Machine-learning estimates, not calculations

Q: What does ML-predicted HSE give for interstitial Li next to interstitial O in monoclinic HfO2 (space group P21/c)?
A: The binding energy for Li_{i}⁺¹ + O_{i}⁺¹ → (Li_{i}-O_{i})⁺² (> 0 is attractive) is -0.06 eV.